Properties predicted by machine learning for possibly hypothetical materials.

crystal & space group & case & theory & remark & result \\
\hline
BaErCuS3 & Cmcm & (011) surface & ML-r2SCAN+rVV10 & - & E$_{surf}$ 0.8 J/m^2 \\
InLaS$_4$Sr & P2$_1$ & - & ML-DFT (r2SCAN) & - & modulus of rigidity 23 GPa \\
O$_{12}$TeTm$_6$ & R$\bar{3}$ & neutral tellurium monovacancy, under tellurium-rich conditions & ML-DFT (r2SCAN) & - & defect formation enthalpy ΔH$_f$ 11.6 eV \\
amorphous Si68Y32 oxynitride with 18% N & - & - & an ML model of a learned potential & - & density 3.4 g cm⁻³ \\
Ni$_2$O$_6$SbZn & R3 & - & ML-DFT (r2SCAN) & - & bulk modulus B 182 GPa \\
Ag$_6$AuZn$_5$ & Cmmm & - & ML-DFT (r2SCAN) & - & plasma frequency 8.3 eV \\
film of InGaSb$_2$(112) (P$\bar{4}$m2) [zincblende (110)] on BeSiN$_2$(100) (Pna2$_1$) & - & - & ML-r2SCAN+rVV10 & this method failed a lab check & work of interfacial separation 1.1 J/m^2 \\
P63/mmc Ti3Al(0001) on Pnnm CuSe2(101) & - & - & ML-r2SCAN+rVV10 & this method failed a lab check & work of interfacial separation 3.9 J/m^2 \\
a-ZrO$_2$/RhZr interface & - & - & ML-DFT (r2SCAN) & a learned potential made the glass; this method failed a lab check & EWF 3.8 eV \\
monolayer SnS on VS2 & - & - & ML-r2SCAN+rVV10 & - & rigid work of separation 0.4 J/m^2 \\
non-crystalline CoHfLa (atomic ratio Co:Hf:La = 60:27:13) & - & - & ML-DFT (r2SCAN) & a learned potential made the glass; the modulus is about 15% above a fully relaxed glass's & elastic modulus 82 GPa \\
B$_4$NSc$_3$ & R$\bar{3}$m & - & ML-r2SCAN+rVV10, quasi-harmonic to first order & - & direction-averaged linear expansion coefficient α$_L$(300 K) computed with the r2SCAN functional 7 ppm/K \\
Ge$_{29.1}$Bi$_{5.1}$O$_{65.8}$ glass & - & - & ML-r2SCAN+rVV10 & a learned potential made the glass & density 4.4 g cm⁻³ \\
BiInSe & Pnma & (001) surface, from the bulk band edges & ML-hybrid DFT (HSE06) & - & ionisation energy 5.5 eV \\
MnMo$_2$O$_8$ & I4/mcm & - & ML-r2SCAN+U+rVV10 and HSE06 & - & ε$_s$ 12 \\
Ag2IrO3 & Cmc21 & (110) surface, from the bulk band edges & ML-DFT (r2SCAN) & - & ionisation energy 5.4 eV \\
ordered Sr$_{0.5}$Ca$_{0.5}$S & I4$_1$/amd & at T = 300 K & ML-r2SCAN+rVV10 & - & isotopically pure lattice thermal conductivity 10 W/m-K \\
RuRh2Pt9 & P4/mmm & - & ML-DFT (r2SCAN) & - & plasma frequency 5.6 eV \\
In2SbAs3O13 & P212121 & Sb and As on each other's sites, charge: 0 & ML-DFT (r2SCAN) & - & total energy change on exchanging the positions of two nearby atoms 1.9 eV \\
a-ZrO$_2$/crystalline Ta$_3$AlN$_4$ interface & - & - & ML-DFT (r2SCAN) & a learned potential made the glass; this method failed a lab check & EWF 3.9 eV \\
non-crystalline CoWB (atomic ratio Co:W:B = 59:6:35) & - & - & ML-DFT (r2SCAN) & a learned potential made the glass; the modulus is about 15% above a fully relaxed glass's & elastic modulus 224 GPa \\
a-Ti$_2$P$_2$O$_7$ on InGaAs$_2$ & - & - & ML-r2SCAN with hybrid band edges & a learned potential made the glass; this method failed a lab check & conduction band discontinuity (barrier for electrons) 2.4 eV \\
Mn3Ag & Pm-3m & Mn migration by the vacancy mechanism, path: the easiest & ML-r2SCAN on a learned potential's paths & - & migration barrier 0.7 eV \\
a-ZrO$_2$/RuPt interface & - & - & ML-DFT (r2SCAN) & a learned potential made the glass; this method failed a lab check & EWF 4.8 eV \\
RhSn–Si(110) interface, with interfacial C & - & - & ML-DFT (r2SCAN) & - & γ$_{int}$ 0.5 J/m^2 \\
HfNi$_2$O$_4$ & Fd$\bar{3}$m & - & ML-r2SCAN+U+rVV10 & - & predicted electronic band gap 3.6 eV \\
ordered In$_{1.5}$Ga$_{0.5}$O$_3$ & R$\bar{3}$ & magnesium substituting for indium & ML-r2SCAN with HSE06 band edges & further charges may be stable & (0/1-) defect level above the top of the valence band 1.0 eV \\
C$_3$H$_{11}$MnVO$_8$P$_2$ & P$\bar{1}$ & - & ML-r2SCAN+U+rVV10 & - & electron band mass 29 m0 \\
monoclinic O$_4$WZn & - & oxygen vacancy (V$_{O}$) diffusion, ion charge: -2, path: the easiest & ML-HSE06 on a learned potential's paths & - & migration barrier 1.1 eV \\
Zn$_{29.1}$In$_{7.8}$W$_{3.9}$Ga$_{2.6}$O$_{56.5}$ glass & - & - & ML-DFT (r2SCAN) & a learned potential made the glass & static dielectric constant ε$_0$ 15 \\
AuPt$_5$Zn$_2$ & Pbam & (130) surface & ML-RPBE & - & oxygen adsorption energy calculated with the RPBE functional 1.3 eV \\
CuPd(110)/TiSi$_2$(010) (C49 type) & - & - & ML-r2SCAN+rVV10 & this method failed a lab check & work of separation (WoS) 3.7 J/m^2 \\